All values below are estimates from a machine-learned model of what the named method would give, not calculations or measurements. Some random noise has been added.

The value we adopt for the surrogate DFT-HSE06 pairing energy (neutral pair from neutral constituents, energy released on pairing) of the As_Se-In_W associate in 2H-WSe2 is 0.5 eV.
Modelling Al_La–Sc_i in hexagonal La2O3 (P-3m1) with surrogate DFT-HSE06, one finds that the binding energy (positive if they attract) (between neutral defects) is 1.8 eV.
For reference, the surrogate DFT-HSE06 binding energy (positive if they attract) (between neutral defects) for a Sc–Ag defect pair (Sc_{i}–Ag_{i}) in BN (#216) is about 2.2 eV.
If surrogate DFT-HSE06 is used for Al on Ga's site next to Hf on Ga's site in zinc-blende GaSb (F-43m), the resulting pair binding energy (energy cost of separating the pair) for neutral defects is about 0.47 eV.
Checked the surrogate DFT-HSE06 E_b for neutral pair from neutral constituents (positive = bound) for the W-Ba pair (W_i–Ba_B) in h-BN and got about 5.84 eV.
The predicted binding energy (positive if they attract) (between neutral defects) for the complex formed by chlorine in an interstitial position and sodium in an interstitial position in hexagonal lanthana, using surrogate DFT-HSE06, is 3.4 eV.
For the Cl-Bi pair (Cl_{O}–Bi_{O}) in rutile SnO2, the surrogate DFT-HSE06 binding energy of the complex (energy released on pairing) for neutral pair from neutral constituents is 0.50 eV.
Estimated pairing energy for neutral defects (positive = bound) for the W_{Ge}–Sn_{Ge} complex in rutile GeO2 (P42/mnm) (surrogate DFT-HSE06): 0.6 eV.
